Properties predicted by machine learning for materials that may not exist (not calculations).

Task: estimate the ML-r2SCAN result for trigonal Al11CdPd10 (P-3m1, no. 164).
Answer: ν 0.345